La₈InGe₅ (lanthanum indium germanide) [I4̄] by ML-r2SCAN+rVV10 -> elastic constant (C66) 22.1 GPa
Sr₃La₁₂In₉Ge₇Rh₂ [Cmmm] by ML-DFT (r2SCAN) -> least unscreened plasma energy over polarisations 1.05 eV
ScCu5Pd6 [Cmmm] by ML-DFT (r2SCAN) -> cohesive energy with spin-orbit coupling 4.37 eV/atom
InPdS (indium palladium sulfide) [P2₁3] by ML-DFT (r2SCAN) -> bulk over shear modulus 3.40
LaF₃ (lanthanum fluoride) [P6/mmm], (213̄0) surface by ML-DFT (r2SCAN) -> filled surface states above valence top 0.250 eV
CsTmMgTe₃ (cesium thulium magnesium telluride) [Cmcm], (011) surface, from the bulk band edges by ML-hybrid DFT (HSE06) (remark: 4f levels left out) -> electron affinity 2.72 eV
Ba-Ir-In compound Ba₅IrIn [C2/c] by ML-DFT (r2SCAN) -> largest spin moment within a sphere 0.11 μB
Ba-Mg-Mo compound BaMgMo [Pnma] by ML-DFT (r2SCAN) -> colour CIELAB (L*) 78.4